Estimated by a model fitted to DFT

Calculations on the O<sub>i</sub>–Ca<sub>Al</sub> pair in corundum (Al<sub>2</sub>O<sub>3</sub>) with ML-predicted hybrid DFT (HSE06) yield a pair binding energy (energy released on pairing) for (Ca<sub>Al</sub>-O<sub>i</sub>) (q = -3) formed from Ca<sub>Al</sub> (q = -1) + O<sub>i</sub> (q = -2) of -0.12 eV. Calculations on the Li<sub>i</sub>–Mn<sub>Al</sub> pair in wurtzite AlN with surrogate hybrid DFT (HSE06) yield a pair binding energy (energy released on pairing) for neutral pair from neutral constituents of 4.21 eV. With surrogate hybrid DFT (HSE06), we obtain for the As<sub>Zr</sub>–Al<sub>Hf</sub> pair in HfZrO<sub>4</sub> (Pc) (alloy in an ordered configuration) a pair binding energy (energy released on pairing) for neutral pair from neutral constituents of 3.25 eV. Calculations on diffusion of interstitial Si in GaP (F-43m) (zinc-blende, doubly positive) with surrogate DFT (r2SCAN) yield a migration barrier of 1.18 eV.